amorphous Al50La34Ta16 oxide / ML-r²SCAN with HSE06's shift (remark: a learned potential made the glass; this method failed a lab check) / estimated Tauc gap: 5.41 eV